Estimates for ideal, clean interfaces

compound	theory	remark	work of separation [J/m²]
Pm-3n Nb3Te(111) on P63/mmc TlInS2(0001)	ML-r²SCAN+rVV10	this method failed a lab check: work of separation	1.52
film of hexagonal Hf3Al3C5(0001) on cubic Rb2O(111)	ML-r²SCAN+rVV10	this method failed a lab check: work of separation	0.54
Sr(111) in contact with MoB2(10−14) (rhombohedral MoB2 type)	ML-r²SCAN+rVV10	this method has passed no lab check, and failed one on pairs that react	2.22
Al(111) in contact with W2C(101) (ζ-Fe2N type)	ML-r²SCAN+rVV10	this method has passed no lab check, and failed one on pairs that react	3.4